# Properties predicted by machine learning for materials that may not exist (not calculations)

Calculations on orthorhombic CaZn₂Ni₃F₁₂ (Pnma) with ML-r²SCAN+U yield an estimated band gap of 4.82 eV.
With ML-r²SCAN+rVV10 with HSE06 band edges, we obtain for monolayer WSi2N4 on Sn(101) (remark: this method failed a lab check) a ΦBn of 1.09 eV.